# Approximate values from a learned model

crystal  method  free energy of grain boundary segregation [eV]
Ag(Ba) alloy at 400 K  ML-r2SCAN meta-GGA  -1.46
P in Al at 650 K  ML-r2SCAN meta-GGA  -0.58
Ru(Nb) alloy at 700 K  ML-r2SCAN meta-GGA  -0.32
Cl in Au at 850 K  ML-r2SCAN meta-GGA  -0.50
Cu(As) alloy at 750 K  ML-r2SCAN meta-GGA  -0.59
Ag(Hf) alloy at 550 K  ML-r2SCAN meta-GGA  -0.10
Ta(S) alloy at 650 K  ML-r2SCAN meta-GGA  -2.33
Cu(As) alloy at 500 K  ML-r2SCAN meta-GGA  -0.62
Ag(Zr) alloy at 400 K  ML-r2SCAN meta-GGA  -0.19
Rh(Al) alloy at 450 K  ML-r2SCAN meta-GGA  -0.19
Cu(Au) alloy at 800 K  ML-r2SCAN meta-GGA  -0.32
Mo(Co) alloy at 800 K  ML-r2SCAN meta-GGA  -1.03
Al(Tl) alloy at 750 K  ML-r2SCAN meta-GGA  -0.74
Ag(K) alloy at 700 K  ML-r2SCAN meta-GGA  -0.80
Cu(Au) alloy at 500 K  ML-r2SCAN meta-GGA  -0.33
Ag(I) alloy at 800 K  ML-r2SCAN meta-GGA  -0.60